Machine-learning estimates, not calculations

wurtzite AlN, nearest-neighbour pair of substitutional Y on the Al site and In at a site normally held by Al
functional: ML-estimated HSE06
remark: shallow levels aren't counted
transition level above valence band (+1/0): 0.13 eV

α-quartz SiO2 (P3221), Cd_Si-V_O pair
functional: ML-predicted HSE06
remark: shallow levels aren't counted
0/-1 level relative to the VBM: 4.06 eV

baddeleyite-type HfO2, complex of a single La atom replacing Hf and the Co interstitial at nearest-neighbour separation
functional: estimated HSE06
remark: shallow levels aren't counted
transition level above valence band (+1/0): 3 eV

bixbyite In2O3, Cl on O's site next to Mo on In's site
functional: ML-predicted HSE06
remark: shallow levels aren't counted
transition level above valence band (+3/+2): 1.8 eV

wurtzite GaN (P63mc), nearest-neighbour configuration of a single Mn interstitial and interstitial Be
functional: surrogate HSE06
remark: shallow levels aren't counted
+1/0 level relative to the VBM: 3.03 eV

rock-salt MgO, P atom occupying a Mg site paired with a Zn atom occupying a Mg site
functional: ML-estimated HSE06
remark: shallow levels aren't counted
transition level above valence band (-1/-2): 5.97 eV

β-Si3N4 (P63/m), one Mg atom in place of a host Si atom next to Ga occupying one Si site
functional: ML-predicted HSE06
remark: shallow levels aren't counted
-2/-3 level, VBM-referenced: 2.47 eV

wurtzite ZnO, Cu_Zn-Zr_Zn complex
functional: estimated HSE06
remark: shallow levels aren't counted
+2/+1 level relative to the VBM: 1.85 eV

2H-WSe2, single Co interstitial and the Ga_W substitutional defect side by side
functional: estimated HSE06
remark: shallow levels aren't counted
ε(0/-1) above the valence band maximum: 0.23 eV

zinc-blende gallium(III) arsenide, complex of the oxygen interstitial and the vanadium interstitial
functional: ML-predicted HSE06
remark: shallow levels aren't counted
(+2/+1) level relative to the valence band maximum: 0.34 eV

rutile GeO2, Nb-on-Ge substitution with the Sb-on-Ge substitution as its nearest neighbour
functional: estimated HSE06
remark: shallow levels aren't counted
transition level above valence band (+2/+1): 3.66 eV

h-BN (P63/mmc), chlorine atom occupying a nitrogen site paired with substitutional manganese on the boron sublattice
functional: estimated HSE06
remark: shallow levels aren't counted
transition level above valence band (+2/+1): 0.7 eV

Hf0.5Zr0.5O2 in hafnia's polar orthorhombic form, with Hf and Zr in alternate (001) planes, Ca on Zr's site next to La on Zr's site
functional: ML-predicted HSE06
remark: shallow levels aren't counted
+2/+1 level, VBM-referenced: 0.38 eV

4H-SiC, S at a site normally held by Si with one B atom in place of a host C atom as its nearest neighbour
functional: surrogate HSE06
remark: shallow levels aren't counted
ε(+1/0) − E_V: 2.57 eV

orthorhombic Si2N2O, one Re atom in place of a host Si atom in the first coordination shell of Zr on the Si sublattice
functional: ML-HSE06
remark: shallow levels aren't counted
transition level above valence band (+1/0): 2.97 eV

rutile (TiO2), silver substituting for titanium next to a beryllium atom at an interstitial site
functional: estimated HSE06
remark: shallow levels aren't counted
transition level for +2/+1 relative to the VBM: 0.46 eV

α-Al2O3, C on Al's site next to Na on Al's site
functional: surrogate HSE06
remark: shallow levels aren't counted
thermodynamic charge transition level (+1/0) from the valence band: 1.13 eV

zinc-blende ZnSe, nearest-neighbor pair of a Ta_Zn substitution and B at a Zn site
functional: ML-predicted HSE06
remark: shallow levels aren't counted
transition level above valence band (+2/+1): 1.86 eV

hexagonal La2O3, Zr_La-Cl_i pair
functional: estimated HSE06
remark: shallow levels aren't counted
thermodynamic 0/-2 level above the valence band: 4.89 eV

C (Fd-3m), complex of a single K interstitial and Mg substituting for C at nearest-neighbour separation
functional: estimated HSE06
remark: shallow levels aren't counted
thermodynamic charge transition level (+1/0) from the valence band: 1.76 eV

α-SnO (P4/nmm), oxygen vacancy paired with interstitial manganese
functional: ML-estimated HSE06
remark: shallow levels aren't counted
transition level above valence band (+2/+1): 0.46 eV

wurtzite BeO, F_O-C_i complex
functional: estimated HSE06
remark: shallow levels aren't counted
-1/-3 level relative to the VBM: 8.82 eV

fluorite CeO2, Y_Ce-Mn_i complex
functional: ML-HSE06
remark: shallow levels aren't counted
+1/0 thermodynamic level (from VBM): 2.46 eV

β-Ga2O3 (C2/m), Sc on Ga's site next to Ti on Ga's site
functional: ML-predicted HSE06
remark: shallow levels aren't counted
transition level above valence band (+1/0): 3.58 eV

Si-I, complex of potassium substituting for silicon and interstitial sodium
functional: surrogate HSE06
remark: shallow levels aren't counted
ε(+1/0) above the valence band maximum: 0.35 eV

hafnon, HfSiO4, As occupying one Si site directly beside substitutional F on the O site
functional: ML-HSE06
remark: shallow levels aren't counted
energy of the -2/-4 transition above the valence band top: 6.71 eV

monoclinic ZrO2, Ba on Zr's site next to Ga on Zr's site
functional: estimated HSE06
remark: shallow levels aren't counted
location of ε(-1/-3) above the valence band edge: 2.21 eV

rutile SnO2 (P42/mnm), first-neighbour pair formed by the F_O substitutional defect and the C-on-O substitution
functional: ML-HSE06
remark: shallow levels aren't counted
transition level for +3/0 relative to the VBM: 2.16 eV

germanium, single Bi atom replacing Ge adjacent to a vacancy on the Ge sublattice
functional: surrogate HSE06
remark: shallow levels aren't counted
-2/-3 level relative to the VBM: 0.6 eV

2H-MoS2 (P63/mmc), 1NN complex of substitutional K on the Mo site with the Na interstitial
functional: estimated HSE06
remark: shallow levels aren't counted
-1/-2 level, VBM-referenced: 0.68 eV

C-type Y2O3, nearest-neighbour configuration of Zr at a site normally held by Y and Sc at a site normally held by Y
functional: estimated HSE06
remark: shallow levels aren't counted
transition level above valence band (-1/-2): 5.58 eV

zinc-blende ZnS, C on S's site next to N on S's site
functional: estimated HSE06
remark: shallow levels aren't counted
ε(+2/+1) above the valence band maximum: 0.06 eV